Formula & Symmetry & System & Functional & Remark & Result \\
\hline
Li₂MgSc₂S₅ & Ibam & - & ML-r2SCAN meta-GGA & without LO-TO splitting & maximum zone-center phonon frequency (no LO-TO splitting) 404 cm-1 \\
CuZn(SeO3)2 & P21/c & - & ML-r2SCAN meta-GGA & - & hole effective mass mh* 8.9 m_0 \\
Ra2Zn8Cd3B6O22 & P-1 & - & ML-HSE06 hybrid DFT & - & high-frequency dielectric constant ε∞ 3.19 \\
LaMg₃(110)/Zr₃Al₃C₅(0001) junction & - & - & ML-r²SCAN+rVV10 & this method failed a lab check & interfacial work of separation 2.04 J m-2 \\
GaN & P6₃mc & Si_Ga defect & ML-r2SCAN meta-GGA & further charges may be stable & (+/0) thermodynamic transition level above the valence band edge 3.14 eV \\
LuNb2O6 & P-1 & at 300 K & ML-r²SCAN+U & - & phonon thermal conductivity of the isotopically pure crystal 6.2 W/m·K \\
CuGaRhO₄ & Imma & - & ML-r2SCAN meta-GGA & - & plasma frequency ωp 0.96 eV \\
Au on InGaP2(110) & - & - & ML-r2SCAN meta-GGA & - & energy per unit interface area 0.48 J m-2 \\
Na₂Sn(PO₄)₂ & P3̄ & - & ML-r²SCAN and HSE06 & - & high-frequency dielectric constant ε∞ 2.46 \\
Fm-3m K2Se(111) on P-1 HfZrO4(001) [baddeleyite (001)] & - & - & ML-r²SCAN+rVV10 & this method failed a lab check & interfacial work of separation 0.54 J m-2 \\
Zn₂Mn₂Nb₂O₉ & P3̄c1 & - & ML-r²SCAN+U & - & electron effective mass 1.61 m_0 \\
ZnTiO₃(0001) (ilmenite structure) covered by CoAl(110) & - & - & ML-r²SCAN+rVV10 with HSE06 band edges & - & Schottky barrier Φn 1.64 eV \\
Ir₃Zn₂Si & Cmmm & - & ML-r2SCAN meta-GGA & - & shear modulus μ 110 GPa \\
ZrOS(100) on top of Si(110), fit 2 & - & - & ML-r²SCAN+rVV10 with HSE06 band edges & - & valence band lineup (ZrOS measured from Si) -2.17 eV \\
a-S-Nb-Si (7 at.% Nb and 5 at.% Si, balance S) & - & - & ML-r²SCAN+rVV10 & a learned potential made the glass & volumetric mass density 2.23 g/cc \\
Y₆O₈(O₂) & Fmm2 & - & ML-r2SCAN meta-GGA & - & formation energy per atom -3.59 eV per atom \\
SnRu2 & P63/mmc & - & ML-PBEsol + spin-orbit coupling & - & intrinsic resistivity at 300 K 54 uOhm cm \\
a-Te-As-Ge (20 at.% As and 16 at.% Ge, balance Te) & - & - & an ML model of a learned potential & - & volumetric mass density 5.29 g/cc \\
Nb₃Zr₃B₂ (110) & P4/mmm & - & ML-r2SCAN meta-GGA & - & workfunction 3.83 eV \\
AgZn₆Al₃ & I4/mcm & - & ML-r2SCAN meta-GGA & - & shear modulus μ 28.5 GPa \\
R-3c IrF3(10-11) on I41/a ThGeO4(001) & - & - & ML-r²SCAN+rVV10 & this method failed a lab check & interfacial work of separation 1.77 J m-2 \\
KTlIn₂Se₄ (100) & P4/mcc & from the bulk band edges & ML-r²SCAN+rVV10 & - & valence band maximum below the vacuum level 6.03 eV \\
Zr₃AlS (211) & Pm3̄m & - & ML-r2SCAN meta-GGA & - & specific surface energy 1.27 J m-2 \\
TiIrO4 & P21/c & neutral Ir vacancy, Ir-rich & ML-r2SCAN meta-GGA & - & E_form 3.27 eV \\